Machine-learning estimates, not calculations

At the surrogate r2SCAN+rVV10 level, β-Co(111) covered by orthorhombic WP2(021) shows a W_sep of 3.2 J/m^2. At the surrogate r2SCAN+rVV10 level, Fm-3m LaSb(100) on Fm-3m Ag(110) shows a W_sep of 1.25 J/m^2. At the surrogate r2SCAN+rVV10 level, the interface between Au(111) and rock salt-type ScN(001) (remark: this method failed its lab check) shows a W_sep of 1.19 J/m^2. At the surrogate r2SCAN+rVV10 level, Fd-3m ZrW2(110) on I4/mmm TiH2(112) shows a W_sep of 4.45 J/m^2. At the surrogate r2SCAN+rVV10 level, cubic C(100) covered by trigonal CdAs2O6(10-10) shows a W_sep of 2.95 J/m^2. According to surrogate r2SCAN+rVV10, P63/mmc Ti2AlC(0001) on C2/c Ta6S(10-1) has a W_sep of 4.03 J/m^2. According to surrogate r2SCAN+rVV10, fcc Cu(111) covered by hexagonal Nb2AlC(0001) has a W_sep of 4.46 J/m^2. At the surrogate r2SCAN+rVV10 level, rhombohedral MgPdF6(0001) covered by δ-TaNi3(001) (remark: this method failed a lab check: work of separation) shows a W_sep of 3.35 J/m^2. According to surrogate r2SCAN+rVV10, cuprite Cu2O(111) covered by monoclinic Co2Al9(101) (remark: this method failed a lab check: work of separation) has a W_sep of 2.31 J/m^2. At the surrogate r2SCAN+rVV10 level, tetragonal LaCuOSe(100) covered by ReO3-type ScF3(110) shows a W_sep of 0.79 J/m^2. At the surrogate r2SCAN+rVV10 level, orthorhombic SrH2(100) covered by cubic Rb2PtCl6(110) shows a W_sep of 0.37 J/m^2. At the surrogate r2SCAN+rVV10 level, face-centered cubic Au(111) covered by hexagonal Hf5Si3(0001) shows a W_sep of 3.82 J/m^2. According to surrogate r2SCAN+rVV10, orthorhombic AlGaN2(010) [wurtzite (10-10)] covered by rhombohedral RbSmO2(10-14) has a W_sep of 1.17 J/m^2. According to surrogate r2SCAN+rVV10, tetragonal Mo5Ge3(101) covered by monoclinic Pt3Si(110) has a W_sep of 3.62 J/m^2. At the surrogate r2SCAN+rVV10 level, hexagonal TiB2(10-12) covered by CrSi2-type NbGe2(0001) shows a W_sep of 3.4 J/m^2. According to surrogate r2SCAN+rVV10, Im-3m Na(111) on C2/m Ni3Sn4(100) has a W_sep of 1.43 J/m^2.